Crystal	Symmetry	Case	Functional	Remark	Transition level below conduction band (0/-1) [eV]
Ba2Mg(BO3)2	R-3m	N on O's site	ML-HSE06	further charges may be stable	3.91
Bi₅AgSe₈	F-43m	vanadium-on-Se substitution	ML-DD-RSH-CAM	further charges may be stable	0.53
Al₂Si₂O₇	P2₁/c	Be-on-Al substitution	ML-r²SCAN with HSE06 band edges	further charges may be stable	5.57
AlO₂	C2/c	N-on-O substitution	ML-r²SCAN with HSE06 band edges	further charges may be stable	2.72